Surrogate-model predictions

1. Pm-3m TiTc(110) on a P42/mnm MoO2(100) substrate: surrogate r2SCAN+rVV10 work per unit area to separate the interface into two free surfaces 3.5 J m⁻²
2. Fm-3m KCl(110) on a R-3m Sr3V2O8(01-12) substrate: surrogate r2SCAN+rVV10 work per unit area to separate the interface into two free surfaces 0.46 J m⁻²